Machine-learning estimates, not calculations

{"formula": "α-quartz SiO2", "sg": "P3221", "case": "S at a site normally held by O next to Sr on the Si sublattice", "xc": "ML-HSE06", "binding energy (positive if they attract) (S_O(0) + Sr_Si(-2) → S_O–Sr_Si(-2)) [eV]": 0.79}
{"formula": "zinc-blende ZnS", "case": "C on the S sublattice adjacent to one O atom in an interstitial position", "xc": "ML-predicted HSE06", "binding energy (positive if they attract) (C_S(-2) + O_i(-2) → C_S–O_i(-4)) [eV]": -1.46}
{"formula": "HfZrO4", "sg": "Pc", "case": "complex of Y substituting for Zr and substitutional Li on the Hf site at nearest-neighbour separation, an ordered alloy", "xc": "estimated HSE06", "reaction energy gain for Li_Hf(+1) + Y_Zr(0) → Li_Hf–Y_Zr(+1) [eV]": 1.14}
{"formula": "2H-AlN", "case": "titanium at an aluminum site beside phosphorus at an aluminum site", "xc": "surrogate HSE06", "equilibrium binding energy at mid-gap [eV]": -0.55}
{"formula": "ferroelectric orthorhombic HfO2", "case": "Sn on Hf's site next to interstitial Co", "xc": "ML-predicted HSE06", "binding energy associated with Sn_Hf(-1) + Co_i(0) → Sn_Hf–Co_i(-1) [eV]": 0.77}
{"formula": "α-Al2O3", "case": "Sc substituting for Al beside substitutional Mn on the Al sublattice", "xc": "estimated HSE06", "binding energy with the Fermi level at mid-gap [eV]": 0.16}
{"formula": "Si2N2O", "sg": "Cmc21", "case": "first-neighbour pair formed by the S-on-N substitution and a single Ti atom replacing Si", "xc": "estimated HSE06", "neutral complex dissociation energy [eV]": 2.38}
{"formula": "hexagonal La2O3", "sg": "P-3m1", "case": "first-neighbour pair formed by the Ga_La substitutional defect and the Re_La substitutional defect", "xc": "surrogate HSE06", "binding energy in the neutral charge state [eV]": 0.37}
{"formula": "zinc-blende SiGe", "case": "Pd_Ge-Sb_Si complex, an ordered alloy", "xc": "surrogate HSE06", "binding energy (positive if they attract) (between neutral defects) [eV]": 1.15}
{"formula": "rutile SnO2", "case": "B_Sn-Zn_Sn pair", "xc": "surrogate HSE06", "neutral binding energy [eV]": 1.36}
{"formula": "cubic Y2O3", "sg": "Ia-3", "case": "Te at an O site paired with Zr in place of one Y atom", "xc": "surrogate HSE06", "neutral-state association energy [eV]": 0.81}
{"formula": "4H-SiC", "sg": "P63mc", "case": "vanadium (V, which isn't a vacancy) on C's site next to a vacancy of Si", "xc": "ML-hybrid DFT (HSE06)", "complex binding energy for vanadium_C^0 + V_Si^- -> (vanadium_C–V_Si)^- (isolated defects minus complex) [eV]": 4.73}
{"formula": "wurtzite BeO", "case": "first-neighbour pair formed by one Cl atom in place of a host O atom and the Ga-on-O substitution", "xc": "ML-estimated HSE06", "binding energy for all-neutral constituents [eV]": 6.02}
{"formula": "monoclinic ZrO2", "sg": "P21/c", "case": "Si on O's site next to Ti on Zr's site", "xc": "ML-estimated HSE06", "binding energy of the pair in charge state -3 [eV]": 0.1}
{"formula": "BN", "sg": "F-43m", "case": "S at a site normally held by N paired with a single Lu atom replacing B at nearest-neighbour distance", "xc": "estimated HSE06", "fixed-charge binding energy for Lu_B(0) + S_N(+1) + e⁻ → Lu_B–S_N(0) [eV]": 0.02}
{"formula": "ZB GaAs", "case": "one Li atom in an interstitial position directly beside the Li interstitial", "xc": "ML-predicted HSE06", "fixed-charge binding energy (q = +2) [eV]": -0.3}